These calculated values have been blurred a little, so none is exact

approximate HSE predicts that an Y–F defect pair (Y_Hf–Fᵢ) in monoclinic HfO₂ (P2₁/c, #14) (remark: Y_Hf–F_i(+1) can rearrange into a lower defect; Y_Hf–F_i(+1) is lower with its parts further apart; the host may rearrange around Y_Hf–F_i(+1); a lower state of Y_Hf–F_i(+1) may be missing; Y_Hf–F_i(0) can rearrange into a lower defect; the host may rearrange around Y_Hf–F_i(0); Y_Hf–F_i can rearrange into a lower defect) has a (+/0) thermodynamic transition level above the valence band edge of 0.34 eV.